These calculated values have been blurred a little, so none is exact.

Our approximate HSE06 estimate of the pair binding energy for P_Si^+ + Si_Hf^- ⇌ (P_Si-Si_Hf)^0 (isolated defects minus complex) for P on Si's site next to Si on Hf's site in HfSiO4 (I41/amd) is about 0.56 eV.
The predicted E(d = 5.68 Å) − E(nearest pair) for q = 0 (lowest found) for a substitutional boron impurity next to a substitutional phosphorus impurity in germanium (Ge), using approximate r2SCAN, is about -0.1 eV.
The approximate HSE06 result for the solute partitioning energy from germanium into GaAs of O_i at the GaAs/Ge(001) heterointerface (1.55 x 10^14 cm^-2) (remark: a nearly equal site gives another shift) is about 0.50 eV.
The trap level Et − Ev (0/2-) for Al on Hf's site next to La on Zr's site in HfZrO4 (Pc, an ordered alloy) (remark: Al_Hf–La_Zr(0) can rearrange into a lower defect; the host may rearrange around Al_Hf–La_Zr(0); Al_Hf–La_Zr can rearrange into a lower defect), according to approximate HSE06, is about 1.87 eV.
The approximate HSE06 value of the trap level Et − Ev (+/-) for interstitial H in rhombohedral LaAlO3 (R-3c) is about 4.34 eV.
The approximate r2SCAN+rVV10 with HSE06 band edges electron barrier height for a cubic VN(100) contact on cubic ZrO2(110) (remark: this method failed a lab check: a barrier's change between two metals on one substrate) is about 1.70 eV.
When a Mg(0001) coating on N-ended antiperovskite-structured Ti3AlN(111) is treated with approximate r2SCAN+rVV10, the work of separation W_sep is about 1.6 J m⁻².
The short answer is that the approximate r2SCAN (VASP, relaxed) shift in the Schottky barrier for electrons for In for Ge in the film (site 11, with 4 Ti, 2 Ge and 1 Si as neighbours) at a contact of amorphous Ti0.50(Si,Ge)0.50 on Si0.5Ge0.5, wide sample 4 is 0.0 eV.
The Eb (solute–vacancy, positive = attractive) that approximate r2SCAN assigns to Ga migration by the vacancy mechanism in Cu (Fm-3m, fcc, on Cu's site, paired with a vacancy of Cu) is 0.1 eV.
